Calculated results with some random noise added

α-Al2O3 [No. 167], point defect Va(Al) by approximate HSE06 hybrid DFT (remark: v_Al can rearrange into a lower defect) => ε(0/1-) − Ev 1.81 eV
β-Si3N4 [P63/m], C on Si's site next to Hf on Si's site by approximate HSE06 hybrid DFT (remark: some electrons of C_Si–Hf_Si(-4) may be the host's own; C_Si–Hf_Si(-4) may not be converged) => ε(3-/4-) − Ev 5.57 eV
monoclinic HfO2 [No. 14], H(i)-Sc(Hf) associate by approximate HSE06 hybrid DFT => binding energy Eb for Sc(Hf)⁰ + H(i)¹⁺ → (Sc(Hf)–H(i))¹⁺ (> 0 is attractive) 0.25 eV
alpha-quartz GeO2 [No. 152], Va(Ge)-Hf(Ge) associate by approximate HSE06 hybrid DFT (remark: the host may rearrange around Hf_Ge–v_Ge(+1)) => ε(1+/0) − Ev 0.62 eV
monoclinic Ga2O3, Va(O)-In(Ga) associate by approximate HSE06 hybrid DFT => ε(2+/0) − Ev 2.9 eV
Al1 N1, Si(Al)-Sc(Al) associate by approximate HSE06 hybrid DFT => ε(1+/0) − Ev 4.94 eV
diamond (C), Va(C)-Ge(C) associate by approximate HSE06 hybrid DFT => binding energy Eb for Ge(C)⁰ + Va(C)²⁻ → (Ge(C)–Va(C))²⁻ (> 0 is attractive) 8.13 eV
alpha-quartz SiO2, Sn(Si)-Ge(Si) associate by approximate HSE06 hybrid DFT => binding energy Eb for neutral defects (> 0 is attractive) 0.06 eV
Ga1 N1, F(i)-Fe(Ga) associate by approximate HSE06 hybrid DFT (remark: Fe_Ga–F_i can rearrange into a lower defect; F_i can rearrange into a lower defect) => binding energy Eb for neutral defects (> 0 is attractive) 0.13 eV
4H-SiC [No. 186], Va(C)-P(Si) associate by approximate HSE06 hybrid DFT => ε(3+/2+) − Ev 0.98 eV